README: all listed values are machine-learned estimates of what the stated method would give and should not be cited as calculations or measurements. Some random noise has been added.

The ML-estimated HSE06 hybrid DFT number for the binding energy (positive if they attract) (between neutral defects) of Cu$_\text{i}$-Bi$_\text{La}$ in hexagonal La$_2$O$_3$ is 1.19 eV.
The predicted association energy (neutral defects, isolated defects minus complex) for interstitial F complexed with substitutional Zr on the Si site (Fᵢ–Zr_Si) in sinoite (disilicon dinitride oxide), using ML-estimated HSE06 hybrid DFT, is 1.8 eV.
The table lists the ML-estimated HSE06 hybrid DFT complex binding energy (neutral defects, positive = bound) for a nearest-neighbor C_O–Pdᵢ pair in bixbyite In₂O₃ (No. 206) as 2.5 eV.
Within the ML-estimated HSE06 hybrid DFT approximation, the binding energy (energy released when two neutral defects form a neutral pair) for the nearest-neighbour configuration of an added Ni atom on top of the layer and Br at a site normally held by Se in ML WSe₂ takes the value 2.04 eV.
Entry for a sodium–niobium defect pair (Na_i–Nb_i) in cubic In2O3: ML-estimated HSE06 hybrid DFT E_bind (neutral defects, positive means attraction) = -0.5 eV.
Going by ML-estimated HSE06 hybrid DFT, the binding energy (positive if they attract) (between neutral defects) for the complex formed by fluorine incorporated on the oxygen sublattice and germanium incorporated on the yttrium sublattice in C-type Y$_{2}$O$_{3}$ should be 1.06 eV.
Using ML-estimated HSE06 hybrid DFT, we find that the complex binding energy (neutral pair from neutral constituents, positive = bound) for the complex formed by chlorine incorporated on the oxygen sublattice and copper in an interstitial position in fluorite cerium(IV) oxide is 0.13 eV.
Method: ML-estimated HSE06 hybrid DFT; property: binding energy (positive if they attract) (between neutral defects); structure: the F-In pair (FN–InB) in BN (F-43m); value: 1.6 eV.
In this work, the complex binding energy (neutral defects, energy cost of separating the pair) for the Pt–C complex (Pt_i–C_O) in alpha-quartz silicon(IV) oxide at the ML-estimated HSE06 hybrid DFT level is about 5.9 eV.
Q: What is the ML-estimated HSE06 hybrid DFT binding energy (positive if they attract) (between neutral defects) for the magnesium-vacancy pair (Mg_{Hf}–V_{O}) in hafnon (hafnium(IV) silicate)? A: 6.1 eV.
In this work, the association energy (positive means attraction) for neutral defects for Ge_Ti-Li_i in rutile TiO2 (#136) at the ML-estimated HSE06 hybrid DFT level is 0.8 eV.
For Ru on Zn's site next to Te on Se's site in zinc-blende ZnSe (F-43m), the pairing energy (positive = bound) for neutral defects expected from ML-estimated HSE06 hybrid DFT is about 0.7 eV.
For reference, the ML-estimated HSE06 hybrid DFT pairing energy (neutral pair from neutral constituents, isolated defects minus complex) for a chlorine substitutional on carbon complexed with a gold substitutional on silicon in 3C-carborundum (F-43m) is about 3.99 eV.
[ML-estimated HSE06 hybrid DFT] The binding energy (> 0 is attractive) for neutral defects for the vacancy–Sr complex (V$_\text{Ga}$–Sr$_\text{In}$) in IGZO (P2/m, long-range-ordered alloy) is about -0.5 eV.
